Estimates, from a fitted model

For each compound: ML-estimated volume per atom [Å³]; ML-estimated enthalpy of formation from the elements [eV/atom]; ML-estimated thermal conductivity [W/(m K)]
Dy3Y5O12 | 14.96 -3.92 6.9
Zn0.02Hg0.98Te | 33.5 -0.16 1.43
VGeP2O9 | 12.25 -2.35 3.48
LaLi3Sb2 | 22.7 -0.95 2.43
As3P3CN2Cl22 | 26.7 -0.66 0.77
Ag4PbC2O6 | 14.04 -0.86 0.66
O3H2Sb2NF4 (P-1, no. 2) | 12.82 -1.54 1.08
TaW2Cl6 | 23.5 -1.01 2.50
TmMoO4F | 14.20 -2.97 2.53
ZnPO3F (P-1, no. 2) | 12.82 -2.46 2.16
NaDyO8Se2 | 13.31 -1.77 2.43
Sc2Te0.01O2.99 | 11.90 -3.97 13.9
MoNa2Cl6 | 24.7 -1.54 1.33
TbHSi3O6 | 13.47 -2.87 3.26
Cs24V2Zn3S12F12 | 31.3 -2.03 0.57
Te2As2Se8IO2F12 | 20.9 -1.32 0.62
K2CeGeSe5 | 29.7 -1.35 0.84
Sr3Gd4O9 | 15.96 -3.51 1.75
PrB2 | 13.35 -0.56 28.2
La10Ga5I4 | 31.0 -1.00 3.43
YSBr | 28.7 -2.33 2.85
BaLi2Si2O6 | 12.23 -3.07 1.78
PbTiO2.6F0.4 (P4mm, no. 99) | 13.26 -2.56 1.70
RbLu(WO3)2 | 12.84 -2.53 4.06
Sc5Te6 | 26.7 -1.43 7.0
EuPt3 | 17.66 -0.76 14.5
NaSrSiHO4 | 12.13 -2.71 1.60
Mg2InTe4Pb | 31.1 -0.67 0.70
Rb2Mg2Se3O12 (P2_13, no. 198) | 15.01 -1.66 1.74
Li1.884Ni0.023Ca0.0154O | 8.42 -2.01 9.1
SmMgW | 23.1 0.04 10.6
La3ZnGe | 30.1 -0.56 2.15